Estimates, from a fitted model

ML-estimated electron affinity [eV]:
Tl9Pb4I2Br15, 3.14
Zn0.8Sn1.2N2, 4.69
CH6NGeCl3 (Pm-3m), 2.93
SnH5CI0.85Br2.15N2, 3.78
Dy0.6Gd0.4N, 2.82
CH5Y2HfCl3, 3.18
CsHgPSe3, 2.85
Ba3(SbO4)2, 0.85
Be3P2 (beryllium phosphide), 3.28
H5GeCN2F3 (Amm2), 2.52